Every entry in this file is a machine-learned estimate of what the listed functional would return, not a calculated or measured result. Some random noise has been added.

Estimated hybrid DFT (HSE06) puts the binding energy (positive if they attract) (between neutral defects) for a defect pair of an interstitial silver atom and titanium incorporated on the boron sublattice in c-boron nitride at 1.5 eV.
Here the energy of segregation (dopant at the optimal interface site minus dopant in the semiconductor) for the Ti_i defect in the interfacial region of LaCu₂ (relaxed from COD 1524225)/Si(111) (remark: an idealized interface) is given by estimated DFT (r2SCAN) as -0.4 eV.
For a substitutional P atom at the interface of Si(001) with an overlayer of Er₂Pt (remark: an idealized interface), estimated DFT (r2SCAN) gives the segregation energy (negative when the best interface site is more stable than a site inside the semiconductor) as -1.7 eV.
Q: What is the estimated DFT (r2SCAN) segregation energy for a single Al interstitial at the interface between PtGe and Si(001) (remark: an idealized interface)? A: about -3.1 eV.
The estimated DFT (r2SCAN) number for the dopant segregation energy (best interface site relative to the semiconductor interior, negative if the interface is preferred) of S occupying one Si site located at the Si(001)/Nb₃Ge boundary (remark: an idealized interface) is -2.36 eV.
Note that the estimated DFT (r2SCAN) work of separation after relaxation for an interface holding B at 6.7 atoms per nm² between Tl(0001) and α-cristobalite-type SiO₂(001) (remark: not checked against measurements) is 0.1 J/m2.
Estimated hybrid DFT (HSE06) puts the sequential binding energy (energy with which the preformed neutral cluster holds one further neutral interstitial) for a single Cr interstitial bound to a vacant site bordered by three N in substitutional positions in Si-I at about 1.0 eV.
Question: For interstitial Nb next to interstitial O in zinc-blende SiGe (F-43m, an ordered alloy), what is the binding energy (neutral pair from neutral constituents, positive if bound) in estimated hybrid DFT (HSE06)? Answer: about 0.8 eV.
Going by estimated hybrid DFT (HSE06), the pairing energy (neutral pair from neutral constituents, positive if bound) for the V<sub>B</sub>–Co<sub>B</sub> center in h-boron nitride should be 3.64 eV.
System: a layer of Sb(0001) on a substrate of rutile-type TiO₂(110) with S at 1.83 monolayer coverage sandwiched between them (remark: this method failed a lab check: a work of adhesion's change between two substrates); functional: estimated r²SCAN+rVV10; interfacial work of separation: 0.4 J/m2.
For the total binding energy (energy released on assembling the neutral cluster from isolated neutral defects) for a vacancy decorated with three Ga and one In on adjacent substitutional sites in diamond-cubic Ge (Fd-3m), the estimated hybrid DFT (HSE06) value is about 3.4 eV.
System: the (B_Ge–Ba_Ge) defect complex in α-germanium; functional: estimated hybrid DFT (HSE06); binding energy (positive if they attract) (between neutral defects): 1.1 eV.
The estimated hybrid DFT (HSE06) prediction for the Eb for neutral pair from neutral constituents (positive means attraction) of a nitrogen-for-oxygen substitution neighboring a tungsten-for-germanium substitution (NO–WGe) in α-quartz GeO2 (P3_121) is 2.7 eV.
For the interstitial trapping energy for the complex formed when the Fe_i defect joins the dopant-decorated vacancy InV in diamond-cubic germanium (No. 227) (remark: all defects neutral), the estimated hybrid DFT (HSE06) value is 2.5 eV.
For the segregation energy (final minus initial energy as the dopant leaves the semiconductor interior for the best interface site) for the TiB/Si(110) interface with Mn at an interstitial site (remark: an idealized interface), the estimated DFT (r2SCAN) value is -2.13 eV.
